# Output of a DFT surrogate for possibly hypothetical materials (not calculations)

orthorhombic LiBC in #64, Be atom occupying a B lattice site by ML-HSE06 hybrid DFT (remark: further charges may be stable) -> transition level ε(0/-) measured from the VBM 0.15 eV
YPd4In5 in P4/mmm by ML-r2SCAN meta-GGA -> G-modulus 32.4 GPa
ScNiSi deposited on AlGaAs2(001) by ML-r2SCAN meta-GGA -> interfacial energy 0.34 J/m^2
amorphous GeO2-TiO2-Nb2O5 (29 mol% TiO2 and 3.6 mol% Nb2O5, balance GeO2) by ML-r2SCAN meta-GGA (remark: a learned potential made the glass) -> static relative permittivity 9.2
rhombohedral H2MnSnCl6 in #146 by ML-r²SCAN+U -> CBM effective mass 1.17 m0
NbS2/single-layer PtTe2 junction by ML-r²SCAN+rVV10 with HSE06 band edges (remark: this method failed a lab check) -> Ec − EF at the interface 1.03 eV
rhombohedral Pr(HCO2)3 in #160 by ML-r2SCAN meta-GGA -> static relative permittivity 7.0
Cu2CdSnS3Se in Cm by ML-r²SCAN+rVV10 -> CBM effective mass 0.097 m0
Y3In on amorphous ZrO2 by ML-r2SCAN meta-GGA (remark: a learned potential made the glass) -> unrelaxed W_sep 4.25 J/m^2
rhombohedral Ag6WI12 in #148 by ML-HSE06 hybrid DFT -> predicted E_gap 0.16 eV
NiPd6Zn in P4/mmm, (112) surface by ML-r2SCAN meta-GGA -> electron work function 4.93 eV
monoclinic NiZr2O5 in #14, migration of the Zr interstitial, ion charge: 3, path: the easiest by ML-HSE06 on a learned potential's paths -> activation energy for migration 2.12 eV
two-layer MnAsTe by ML-r²SCAN+rVV10 (remark: this method failed a lab check) -> separation work 0.443 J/m^2
monoclinic KGd2TaO6 in #12 by ML-r2SCAN meta-GGA -> ΔHf -3.34 eV atom⁻¹
monoclinic Ca2SGeO6 in #14 by ML-HSE06 hybrid DFT -> predicted E_gap 4.03 eV
Ba4Sr2C3O12 in Imm2, (010) surface, from the bulk band edges by ML-r2SCAN meta-GGA -> E_vac − E_VBM 4.92 eV